formula	space group	functional	shear modulus [GPa]
Mg2CaGa	P-3m1	ML-r²SCAN	24.6
Pa3Co20B6	Fm-3m, no. 225	ML-r²SCAN	95
Mn4ZnO5	I4/m	ML-r²SCAN	69
TlGdMo2O8	P-3m1, no. 164	ML-r²SCAN	13.9
Ti4Zn3Al2	C2/m, no. 12	ML-r²SCAN	65
Sr2CoHgPO3	P4/nmm, no. 129	ML-r²SCAN	46.1
Cu24Al7As	Pm-3m, no. 221	ML-r²SCAN	49
Th4Ti12PdAu4N12	Cmcm, no. 63	ML-r²SCAN	93
Sr3SiAs4	Pnma, no. 62	ML-r²SCAN+rVV10	28.5
C18H48Ge4Si	R3	ML-r²SCAN+rVV10	4.41
Fe5Ga2Si2O4F2	P-4m2, no. 115	ML-r²SCAN+rVV10	34.2
Ti2Co4TcO12	Pnnm, no. 58	ML-r²SCAN	98
As4S4	C2/c, no. 15	ML-r²SCAN+rVV10	6.5
Sr2PdAmO6	P2_1/c, no. 14	ML-r²SCAN	57
MgLi2Al	Fm-3m, no. 225	ML-r²SCAN	28.0
BaAlPb	P6_3/mmc, no. 194	ML-r²SCAN	25.3